{"compound": "Zr₃Ni₄Ag₄", "space_group": "P4/mbm", "method": "ML-r²SCAN", "vibrational free energy (600 K) [meV/atom]": -175}
{"compound": "CsBePO₃F₂", "space_group": "P2₁3", "method": "ML-r²SCAN", "vibrational free energy (600 K) [meV/atom]": -43}
{"compound": "Mn₂Co₂Cu₃O₁₁", "space_group": "Fd3̄m", "method": "ML-r2SCAN+U", "vibrational free energy (600 K) [meV/atom]": -18}
{"compound": "Nd₂Cu(CrO₄)₂(TeO₃)₂", "space_group": "P1̄", "method": "ML-r²SCAN", "vibrational free energy (600 K) [meV/atom]": -55}
{"compound": "ScCrN₃", "space_group": "R3c", "method": "ML-r²SCAN", "vibrational free energy (600 K) [meV/atom]": -13}
{"compound": "Al2ZrO5", "space_group": "C2/c", "method": "ML-r²SCAN", "vibrational free energy (600 K) [meV/atom]": -4}
{"compound": "CuSiF₆", "space_group": "P1̄", "method": "ML-r2SCAN+rVV10", "vibrational free energy (600 K) [meV/atom]": -43}
{"compound": "SrGeOS2", "space_group": "P212121", "method": "ML-r²SCAN", "vibrational free energy (600 K) [meV/atom]": -117}
{"compound": "FeAs2O6", "space_group": "C2/c", "method": "ML-r2SCAN+U", "vibrational free energy (600 K) [meV/atom]": -39}
{"compound": "POBr", "space_group": "P4₁2₁2", "method": "ML-r2SCAN+U+rVV10", "vibrational free energy (600 K) [meV/atom]": -110}
{"compound": "AcF₃", "space_group": "Pnma", "method": "ML-r²SCAN", "vibrational free energy (600 K) [meV/atom]": -123}
{"compound": "KCsO", "space_group": "Cmce", "method": "ML-r²SCAN", "vibrational free energy (600 K) [meV/atom]": -208}
{"compound": "InAs₂S₆", "space_group": "R3", "method": "ML-r2SCAN+rVV10", "vibrational free energy (600 K) [meV/atom]": -146}
{"compound": "Ba₂HgBiC₁₀O₆F₁₈", "space_group": "Pmn2₁", "method": "ML-r²SCAN", "vibrational free energy (600 K) [meV/atom]": -41}
{"compound": "YPd₄P₂", "space_group": "P4₂/mnm", "method": "ML-r²SCAN", "vibrational free energy (600 K) [meV/atom]": -162}
{"compound": "Ag₂MgI₄", "space_group": "I4̄2m", "method": "ML-r2SCAN+rVV10", "vibrational free energy (600 K) [meV/atom]": -272}
{"compound": "LaSi4BC2", "space_group": "P-1", "method": "ML-r²SCAN", "vibrational free energy (600 K) [meV/atom]": -21}
{"compound": "CoGeO", "space_group": "Imm2", "method": "ML-r²SCAN", "vibrational free energy (600 K) [meV/atom]": -106}
{"compound": "Ag₂HgGeTe₄", "space_group": "I4̄", "method": "ML-r2SCAN+rVV10", "vibrational free energy (600 K) [meV/atom]": -255}
{"compound": "Fe₂₀TeSe₁₆S₃", "space_group": "P2₁", "method": "ML-r2SCAN+rVV10", "vibrational free energy (600 K) [meV/atom]": -157}
{"compound": "Li₄Er₉Sn₆Bi₃S₂₉", "space_group": "P6₃", "method": "ML-r²SCAN", "vibrational free energy (600 K) [meV/atom]": -151}
{"compound": "Ca₃CoOP₂", "space_group": "P4/mmm", "method": "ML-r²SCAN", "vibrational free energy (600 K) [meV/atom]": -109}
{"compound": "Rb₂NiAs₂", "space_group": "Cmcm", "method": "ML-r2SCAN+rVV10", "vibrational free energy (600 K) [meV/atom]": -222}
{"compound": "Ba₂CaIn₂As₄", "space_group": "C2/m", "method": "ML-r2SCAN+rVV10", "vibrational free energy (600 K) [meV/atom]": -210}